A fitted model's guesses for possibly hypothetical materials:

compound & symmetry & functional & result \\
\hline
Nd(SeO3)Cl & Pnma & ML-r2SCAN+rVV10 & mean linear thermal expansion at 300 K 11 ppm/K \\
Ag5Ga3 & I4/mcm, no. 140 & ML-r2SCAN & mean linear thermal expansion at 300 K 23 ppm/K \\
MgZn2BeO4 & P2_1/m, no. 11 & ML-r2SCAN & mean linear thermal expansion at 300 K 6 ppm/K \\
CuScO2 & R-3m & ML-r2SCAN, quasi-harmonic to first order & mean linear thermal expansion at 300 K by r2SCAN 4 10⁻⁶/K \\
Co6Ni7Ge2Mo7C & Cmc2_1, no. 36 & ML-r2SCAN, quasi-harmonic to first order & mean linear thermal expansion at 300 K by r2SCAN 9 10⁻⁶/K \\
Cu2GeS3 & Cmc2_1, no. 36 & ML-r2SCAN+rVV10 & mean linear thermal expansion at 300 K 11 ppm/K \\
AlGa2Fe3Si3 & I4/mmm, no. 139 & ML-r2SCAN & mean linear thermal expansion at 300 K 11 ppm/K \\
CeTc4P2 & Cmmm & ML-r2SCAN & mean linear thermal expansion at 300 K 8 ppm/K \\
TiVSi & P4/nmm, no. 129 & ML-r2SCAN & mean linear thermal expansion at 300 K 7 ppm/K \\
Ni2B6RhW9 & Cmmm & ML-r2SCAN, quasi-harmonic to first order & mean linear thermal expansion at 300 K by r2SCAN 6 10⁻⁶/K \\
HfZrRh2 & Cmcm & ML-r2SCAN, quasi-harmonic to first order & mean linear thermal expansion at 300 K by r2SCAN 8 10⁻⁶/K \\
Sr2PdPtW2O12 & C2/m, no. 12 & ML-r2SCAN, quasi-harmonic to first order & mean linear thermal expansion at 300 K by r2SCAN 5 10⁻⁶/K \\
Ti2P & P-31m, no. 162 & ML-r2SCAN & mean linear thermal expansion at 300 K 8 ppm/K \\
FeCo3Ni2 & P-62m, no. 189 & ML-r2SCAN & mean linear thermal expansion at 300 K 12 ppm/K \\
ZrSrN2 & P4/mmm & ML-r2SCAN & mean linear thermal expansion at 300 K 11 ppm/K \\
Ca2GePt3 & Pnma, no. 62 & ML-r2SCAN & mean linear thermal expansion at 300 K 13 ppm/K \\
ordered MgTe0.5Se0.5 & I-42d, no. 122 & ML-r2SCAN+rVV10 & mean linear thermal expansion at 300 K 6 ppm/K \\
FeAlN2 & Pmc21 & ML-r2SCAN & mean linear thermal expansion at 300 K 3 ppm/K \\
Pt3VAl3 & P6mm, no. 183 & ML-r2SCAN, quasi-harmonic to first order & mean linear thermal expansion at 300 K by r2SCAN 9 10⁻⁶/K \\
La3Ga4 & R-3, no. 148 & ML-r2SCAN & mean linear thermal expansion at 300 K 15 ppm/K \\
LuRe2 & Fd-3m, no. 227 & ML-r2SCAN & mean linear thermal expansion at 300 K 5 ppm/K \\
ScPt6Cu5 & P2/m, no. 10 & ML-r2SCAN & mean linear thermal expansion at 300 K 11 ppm/K \\
KNa3Sc3Cr21Te22 & Ibam, no. 72 & ML-r2SCAN+rVV10, quasi-harmonic to first order & mean linear thermal expansion at 300 K by r2SCAN 19 10⁻⁶/K \\
InAuGa & P4/nmm, no. 129 & ML-r2SCAN, quasi-harmonic to first order & mean linear thermal expansion at 300 K by r2SCAN 18 10⁻⁶/K \\
Cs4Rb2GaAs3O12 & C2/m & ML-r2SCAN & mean linear thermal expansion at 300 K 21 ppm/K \\
La(SeO3)Cl & Pnma, no. 62 & ML-r2SCAN+U & mean linear thermal expansion at 300 K 12 ppm/K \\
TiSiTa & P4/mbm, no. 127 & ML-r2SCAN, quasi-harmonic to first order & mean linear thermal expansion at 300 K by r2SCAN 7 10⁻⁶/K \\
Al2Ga4GePb2O15 & P2_1/c, no. 14 & ML-r2SCAN, quasi-harmonic to first order & mean linear thermal expansion at 300 K by r2SCAN 5 10⁻⁶/K \\
Y6Ni16Ge7 & Fm-3m, no. 225 & ML-r2SCAN, quasi-harmonic to first order & mean linear thermal expansion at 300 K by r2SCAN 12 10⁻⁶/K \\
MnTe6As2Rh11 & P4mm, no. 99 & ML-r2SCAN & mean linear thermal expansion at 300 K 11 ppm/K \\
Y2Al7Fe2Ge6 & Cm, no. 8 & ML-r2SCAN, quasi-harmonic to first order & mean linear thermal expansion at 300 K by r2SCAN 12 10⁻⁶/K \\
Al4CuGe2MoO12 & P6_3/mmc, no. 194 & ML-r2SCAN, quasi-harmonic to first order & mean linear thermal expansion at 300 K by r2SCAN 4 10⁻⁶/K \\